Machine-learning estimates, not calculations

compound & method & remark & result \\
\hline
I4/mmm Y2BiO2(103) on I4/mmm TiH2(101) & ML-estimated r2SCAN+rVV10 & - & ideal work of separation (W$_{sep}$) 1.24 J/m2 \\
film of hexagonal NbB$_2$ (10$\bar{1}$1) on orthorhombic Te$_2$SO$_7$ (110) & ML-estimated r2SCAN+rVV10 & this method failed a lab check: work of separation & ideal work of separation (W$_{sep}$) 1.35 J/m2 \\
Pm-3m ZrRu(100) on Pmc21 AlGaN2(010) [wurtzite (10-10)] & ML-estimated r2SCAN+rVV10 & this method failed a lab check: work of separation & ideal work of separation (W$_{sep}$) 3.11 J/m2 \\
Fm-3m Rh2P(100) on C2/c ZrMo2O8(001) & ML-estimated r2SCAN+rVV10 & this method failed a lab check: work of separation & ideal work of separation (W$_{sep}$) 1.47 J/m2 \\
Fm-3m Yb(100) on P-3m1 TiTe2(0001) & ML-estimated r2SCAN+rVV10 & - & ideal work of separation (W$_{sep}$) 1.58 J/m2 \\
film of tetragonal Pt$_2$Si (100) on orthorhombic FeB (110) & ML-estimated r2SCAN+rVV10 & - & ideal work of separation (W$_{sep}$) 3.43 J/m2 \\
film of orthorhombic V$_6$Si$_5$ (010) on tetragonal CuBSe$_2$ (110) & ML-estimated r2SCAN+rVV10 & this method failed a lab check: work of separation & ideal work of separation (W$_{sep}$) 1.53 J/m2 \\
film of cubic LaSn$_3$ (100) on cubic FeCo (110) & ML-estimated r2SCAN+rVV10 & - & ideal work of separation (W$_{sep}$) 2.87 J/m2 \\
film of orthorhombic SrNbO$_3$ (100) on hexagonal TaSi$_2$ (10$\bar{1}$0) & ML-estimated r2SCAN+rVV10 & - & ideal work of separation (W$_{sep}$) 2.42 J/m2 \\
film of hexagonal Co (10$\bar{1}$0) on tetragonal Ca$_4$Bi$_2$O (001) & ML-estimated r2SCAN+rVV10 & this method failed a lab check: work of separation & ideal work of separation (W$_{sep}$) 1.44 J/m2 \\
R-3m NaLuS2(0001) on I4/mmm Ba2ZrS4(110) & ML-estimated r2SCAN+rVV10 & - & ideal work of separation (W$_{sep}$) 0.27 J/m2 \\
film of cubic TbMg (111) on rhombohedral NaYS$_2$ (0001) & ML-estimated r2SCAN+rVV10 & this method failed a lab check: work of separation & ideal work of separation (W$_{sep}$) 0.85 J/m2 \\
film of trigonal MgBr$_2$ (0001) on cubic SnTe (111) & ML-estimated r2SCAN+rVV10 & - & ideal work of separation (W$_{sep}$) 0.16 J/m2 \\
W (110) coating on orthorhombic perovskite-type LaInO$_3$ (001) & ML-estimated r2SCAN+rVV10 & this method failed a lab check: a work of adhesion's change between two substrates & separation work 2.75 J/m2 \\
Os(0001) on Na2O(111) (antifluorite structure) & ML-estimated r2SCAN+rVV10 & this method failed a lab check: a work of adhesion's change between two substrates & separation work 0.75 J/m2 \\
film of orthorhombic Ga (100) on trigonal TiS$_2$ (0001) & ML-estimated r2SCAN+rVV10 & this method failed a lab check: work of separation & ideal work of separation (W$_{sep}$) 0.71 J/m2 \\
film of tetragonal CuInSe$_2$ (110) on cubic KZnF$_3$ (110) & ML-estimated r2SCAN+rVV10 & - & ideal work of separation (W$_{sep}$) 0.76 J/m2 \\
film of orthorhombic PbZrO$_3$ (001) on cubic ThO$_2$ (110) & ML-estimated r2SCAN+rVV10 & - & ideal work of separation (W$_{sep}$) 1.54 J/m2 \\
film of cubic InTe (100) on tetragonal W$_5$Si$_3$ (100) & ML-estimated r2SCAN+rVV10 & - & ideal work of separation (W$_{sep}$) 1.57 J/m2 \\
film of hexagonal AlTi$_4$N$_3$ (0001) on cubic YIr$_2$ (111) & ML-estimated r2SCAN+rVV10 & - & ideal work of separation (W$_{sep}$) 4.22 J/m2 \\
film of hexagonal ZrNi$_3$ (0001) on orthorhombic Al$_4$CO$_4$ (110) & ML-estimated r2SCAN+rVV10 & this method failed a lab check: work of separation & ideal work of separation (W$_{sep}$) 1.64 J/m2 \\
film of monoclinic Pt$_3$Si (10$\bar{1}$) on cubic TmMg (100) & ML-estimated r2SCAN+rVV10 & - & ideal work of separation (W$_{sep}$) 4.37 J/m2 \\
Pb (001) coating on N-terminated TaN (10$\bar{1}$2) (tungsten carbide type) & ML-estimated r2SCAN+rVV10 & this method has passed no lab check, and failed one on pairs that react & separation work 0.89 J/m2 \\
I4/mmm Mn3Ga(001) on P-62m CaP(10-10) & ML-estimated r2SCAN+rVV10 & this method failed a lab check: work of separation & ideal work of separation (W$_{sep}$) 2 J/m2 \\